# Surrogate-model predictions (not simulated directly)

Crystal  Theory  Barrier height ΦBn [eV]
Ta3N5(110) (pseudobrookite structure) covered by Ni(001)  ML-r2SCAN+rVV10 with HSE06 band edges  0.5
MgO(001) (rock salt structure) covered by Sb(0001)  ML-r2SCAN+rVV10 with HSE06 band edges  4.5
WO3(001) (monoclinic tungsten trioxide structure) covered by Pb(111)  ML-r2SCAN+rVV10 with HSE06 band edges  0.3
Sr2TiO4(001) (K2NiF4 structure) covered by TiAl(101)  ML-r2SCAN+rVV10 with HSE06 band edges  -0.2
CaZrO3(001) (orthorhombic perovskite structure) covered by Mg(0001)  ML-r2SCAN+rVV10 with HSE06 band edges  0.9
C(111) (diamond structure) covered by Mg(0001)  ML-r2SCAN+rVV10 with HSE06 band edges  3.8
Rh(001) on KTaO3(110) (cubic perovskite structure)  ML-r2SCAN+rVV10 with HSE06 band edges  0.1
Li2CO3(001) (zabuyelite structure) covered by Nb(110)  ML-r2SCAN+rVV10 with HSE06 band edges  2.7
Li2O(111) (antifluorite structure) covered by K(110)  ML-r2SCAN+rVV10 with HSE06 band edges  3.5
Sn(100) on PbF2(111) (fluorite structure)  ML-r2SCAN+rVV10 with HSE06 band edges  2.1
Si2N2O(110) (sinoite structure) covered by NiAl(110)  ML-r2SCAN+rVV10 with HSE06 band edges  4.0
TiAl(101) on NaTaO3(010) (orthorhombic perovskite structure)  ML-r2SCAN+rVV10 with HSE06 band edges  0.0
SrF2(111) (fluorite structure) covered by CuZn(110)  ML-r2SCAN+rVV10 with HSE06 band edges  3.6
YF3(001) (β-YF3 structure) covered by Ti(0001)  ML-r2SCAN+rVV10 with HSE06 band edges  3.1
Li2O(110) (antifluorite structure) covered by W(110)  ML-r2SCAN+rVV10 with HSE06 band edges  2.9
Ga2O3(11−20) (corundum structure) covered by Ru(0001)  ML-r2SCAN+rVV10 with HSE06 band edges  1.1
BaF2(111) (fluorite structure) covered by CoAl(110)  ML-r2SCAN+rVV10 with HSE06 band edges  3.0
Bi(0001) on ZrO2(001) (baddeleyite structure)  ML-r2SCAN+rVV10 with HSE06 band edges  1.4
Cr(110) on Sr-ended SrSnO3(010) (orthorhombic perovskite structure)  ML-r2SCAN+rVV10 with HSE06 band edges  0.0
Be(0001) on C(111) (diamond structure)  ML-r2SCAN+rVV10 with HSE06 band edges  4.3
ZnAl2O4(001) (spinel structure) covered by Sb(0001)  ML-r2SCAN+rVV10 with HSE06 band edges  3.0
Pt3Sn(111) on LiYF4(101) (scheelite structure)  ML-r2SCAN+rVV10 with HSE06 band edges  4.7
RuAl(110) on PbWO4(001) (scheelite structure)  ML-r2SCAN+rVV10 with HSE06 band edges  1.5
TeO2(100) (paratellurite structure) covered by Ag(001)  ML-r2SCAN+rVV10 with HSE06 band edges  1.5
BaO(110) (rock salt structure) covered by Ir(001)  ML-r2SCAN+rVV10 with HSE06 band edges  1.0
Na2O(111) (antifluorite structure) covered by Cu(111)  ML-r2SCAN+rVV10 with HSE06 band edges  2.6
In2O3(0001) (corundum structure) covered by Cu(111)  ML-r2SCAN+rVV10 with HSE06 band edges  -0.1
LiAlO2(100) (γ-LiAlO2 structure) covered by Fe(110)  ML-r2SCAN+rVV10 with HSE06 band edges  2.3
ZrO2(210) (polar orthorhombic hafnia structure) covered by CuAu(101)  ML-r2SCAN+rVV10 with HSE06 band edges  2.4
Y2Si2O7(110) (thortveitite structure) covered by CuAu(101)  ML-r2SCAN+rVV10 with HSE06 band edges  2.9
Ir(001) on SrMoO4(112) (scheelite structure)  ML-r2SCAN+rVV10 with HSE06 band edges  1.5
GaN(11−20) (wurtzite structure) covered by Ca(111)  ML-r2SCAN+rVV10 with HSE06 band edges  1.1